Machine-learning estimates, not calculations

{"formula": "Co₂Si(100) (Pnma)/ThTe(110) (Pm-3m) junction", "xc": "ML-r2SCAN+rVV10", "work of separation W_sep [J/m2]": 3.59}
{"formula": "P21/c La2Si2O7(001) on I41/amd TaBO4(110)", "xc": "ML-r2SCAN+rVV10", "work of separation W_sep [J/m2]": 1.46}
{"formula": "P63/mcm Hf5Si3(10-10) on Fm-3m Mg2Ge(110)", "xc": "ML-r2SCAN+rVV10", "remark": "this method failed a lab check: work of separation", "work of separation W_sep [J/m2]": 2.61}
{"formula": "Pd₃Sn(110) (Pm-3m)/MgPd(111) (Pm-3m) junction", "xc": "ML-r2SCAN+rVV10", "work of separation W_sep [J/m2]": 3.23}
{"formula": "MgTiO₃(0001) covered by Cr(110)", "xc": "ML-r2SCAN+rVV10", "remark": "this method failed a lab check: a work of adhesion's change between two substrates", "work of separation W_sep [J/m2]": 1.01}
{"formula": "Mo(110) (Im-3m)/TiO₂(112) (I4₁/amd) junction", "xc": "ML-r2SCAN+rVV10", "remark": "this method failed a lab check: work of separation", "work of separation W_sep [J/m2]": 1.93}
{"formula": "SiC₂N₄(100) (Pn-3m)/Li₃Sb(100) (Fm-3m) junction", "xc": "ML-r2SCAN+rVV10", "work of separation W_sep [J/m2]": 1.54}
{"formula": "P6322 BaAl2O4(0001) on Pnma YAlO3(110)", "xc": "ML-r2SCAN+rVV10", "work of separation W_sep [J/m2]": 2.17}
{"formula": "CoS₂(100) (Pa-3)/SiO₂(001) (P4₁2₁2) junction", "xc": "ML-r2SCAN+rVV10", "remark": "this method failed a lab check: work of separation", "work of separation W_sep [J/m2]": 0.85}
{"formula": "NiTe₂(0001) (P-3m1)/Au(100) (Fm-3m) junction", "xc": "ML-r2SCAN+rVV10", "work of separation W_sep [J/m2]": 1.33}
{"formula": "Fm-3m PtSn2(110) on Fm-3m Ni(111)", "xc": "ML-r2SCAN+rVV10", "work of separation W_sep [J/m2]": 2.81}
{"formula": "I4/mcm Cr5B3(001) on Pm-3n Nb3Te(100)", "xc": "ML-r2SCAN+rVV10", "work of separation W_sep [J/m2]": 4.99}
{"formula": "ZrSiSe(001) (P4/nmm)/ErAs(100) (Fm-3m) junction", "xc": "ML-r2SCAN+rVV10", "work of separation W_sep [J/m2]": 0.57}
{"formula": "Mo(110) (Im-3m)/AuI(001) (P4₂/ncm) junction", "xc": "ML-r2SCAN+rVV10", "remark": "this method failed a lab check: work of separation", "work of separation W_sep [J/m2]": 1.35}
{"formula": "Pb(001) on ZrSi(210) (FeB structure)", "xc": "ML-r2SCAN+rVV10", "remark": "this method has passed no lab check, and failed one on pairs that react", "work of separation W_sep [J/m2]": 1.29}
{"formula": "YPt₃(100) (Pm-3m)/WSi₂(001) (I4/mmm) junction", "xc": "ML-r2SCAN+rVV10", "work of separation W_sep [J/m2]": 4.75}